Output of a DFT surrogate for real and hypothetical materials:

an ML model of a dielectric-dependent hybrid + spin-orbit coupling run on KNbO3/PbTiO3 on KTa0.25Nb0.75O3(001) (remark: this method failed a lab check) finished: CBO (PbTiO3 − KNbO3) = 0.48 eV
ML-r2SCAN+rVV10 run on rhombohedral Ag2I6Mo in R-3 finished: formation energy = -0.27 eV per atom